Machine-learning estimates, not calculations

1. α-SnO (P4/nmm), first-neighbour pair formed by one Ag atom in place of a host Sn atom and an empty Sn lattice site: ML-HSE06 binding energy (positive if they attract) (Ag_Sn(+1) + v_Sn(-2) → Ag_Sn–v_Sn(-1)) 1.03 eV
2. 4H-SiC, Cl occupying one C site with substitutional Ti on the Si site as its nearest neighbour: ML-HSE06 complex binding energy, Cl_C(+3) + Ti_Si(0) → Cl_C–Ti_Si(+3) 0.95 eV
3. cuprite Cu2O, substitutional Be on the Cu site with La at a site normally held by Cu as its nearest neighbour: ML-estimated HSE06 Fermi-level-dependent binding energy at the valence band's top -1.99 eV
4. w-AlN, Mn_Al-Co_i pair: ML-HSE06 binding energy of the complex formed via Mn_Al(0) + Co_i(+2) → Mn_Al–Co_i(+2) 0.72 eV
5. α-quartz SiO2, F interstitial and an interstitial Cu atom on neighbouring sites: ML-predicted HSE06 fixed-charge binding energy (q = 0) 1.45 eV
6. zinc-blende GaAs (F-43m), Ge on Ga's site next to Se on As's site: estimated HSE06 energy released by the reaction Ge_Ga(+1) + Se_As(+1) → Ge_Ga–Se_As(+2) -0.54 eV
7. bixbyite In2O3 (Ia-3), interstitial Be atom in the first coordination shell of Mo at a site normally held by In: estimated HSE06 pair binding energy at total charge +4 -1.42 eV
8. monoclinic ZrO2, Ca on Zr's site next to interstitial O: estimated HSE06 binding energy with the Fermi level at mid-gap 0.25 eV
9. α-Al2O3, complex of S substituting for O and substitutional Sc on the Al sublattice: surrogate HSE06 equilibrium binding energy at the valence band's top 0.72 eV
10. bulk 2H-MoS2, one Ni atom in an interstitial position in the first coordination shell of a single Li interstitial: ML-predicted HSE06 binding energy for Li_i(+1) + Ni_i(0) → Li_i–Ni_i(+1) 0.02 eV
11. polar orthorhombic HfO2 (Pca21), interstitial Na beside Y at a Hf site: ML-estimated HSE06 binding energy evaluated at mid-gap 0.26 eV
12. sphalerite (ZnS), K substituting for Zn paired with interstitial Fe: ML-predicted HSE06 energy released by the reaction K_Zn(-1) + Fe_i(+1) → K_Zn–Fe_i(0) 0.69 eV
13. HfZrO4 (Pc), Ag occupying one Zr site with an extra Hf atom between lattice sites as its nearest neighbour, an ordered alloy: ML-HSE06 fixed-charge binding energy (q = -2) 1.54 eV
14. CuAu-I ordered InGaAs2 (P-4m2), single P atom replacing Ga with a single Ba atom replacing In as its nearest neighbour, an ordered alloy: ML-HSE06 binding energy evaluated at mid-gap 0.85 eV
15. diamond, silicon on the carbon site paired with a C_i interstitial: ML-estimated HSE06 charge-neutral pair binding energy 1.21 eV
16. germanium, interstitial F atom paired with the C_i defect at nearest-neighbour distance: estimated HSE06 binding energy in the neutral charge state 1.43 eV
17. β-Si3N4, C_Si-Be_i pair: ML-HSE06 binding energy (attraction positive) for C_Si(0) + Be_i(+1) → C_Si–Be_i(+1) 2.87 eV
18. Si-I, one Fe atom in an interstitial position paired with Mn at an interstitial site at nearest-neighbour distance: ML-estimated HSE06 binding energy (positive if they attract) (Fermi level at the valence band's top) -0.17 eV
19. zinc-blende GaP, Ag on Ga's site next to Si on Ga's site: ML-HSE06 binding energy (positive if they attract) (Ag_Ga(-2) + Si_Ga(+1) → Ag_Ga–Si_Ga(-1)) 0.75 eV
20. β-Ga2O3, Nb substituting for Ga adjacent to substitutional Mg on the Ga site: surrogate HSE06 binding energy (Fermi level at the conduction band's bottom) 0.06 eV
21. h-boron nitride, substitutional Sn impurity at the B site neighboring a vanadium interstitial defect: surrogate HSE pairing energy (positive if bound) for neutral defects 3.32 eV
22. wurtzite GaN, complex of a zirconium atom occupying a gallium site and an extra, interstitial fluorine atom: ML-estimated HSE06 binding energy for all-neutral constituents 3.56 eV
23. hexagonal La2O3, complex of a Lu atom occupying a La site and W substituting for La: ML-predicted HSE06 binding energy (positive if they attract) (between neutral defects) 0.14 eV
24. wurtzite BeO, S_O-Ta_Be pair: ML-HSE06 fixed-charge binding energy for S_O(0) + Ta_Be(+3) → S_O–Ta_Be(+3) 0.56 eV
25. rutile GeO2, nearest-neighbour configuration of Hf occupying one Ge site and Mn substituting for Ge: ML-estimated HSE06 binding energy (positive if they attract) (Fermi level at the conduction band's bottom) 0.26 eV
26. tetragonal SrTiO3, Ga on O's site next to a vacancy of O: ML-estimated HSE06 binding energy of the pair in charge state +5 0.27 eV
27. Si2N2O (Cmc21), one S atom in place of a host O atom immediately neighbouring Mg on the Si sublattice: ML-predicted HSE06 neutral binding energy 2.62 eV
28. wurtzite ZnO, B_Zn substitutional defect immediately neighbouring the Ag_Zn substitutional defect: surrogate HSE06 neutral complex dissociation energy 2.18 eV
29. 2H-WSe2, Si on W's site next to interstitial Cu: surrogate HSE06 binding energy (positive if they attract) (Si_W(-1) + Cu_i(+1) → Si_W–Cu_i(0)) 0.63 eV
30. anatase TiO2, barium at a titanium site paired with a rhenium atom occupying a titanium site: ML-estimated HSE06 energy gain upon Ba_Ti(-2) + Re_Ti(+2) → Ba_Ti–Re_Ti(0) 0.41 eV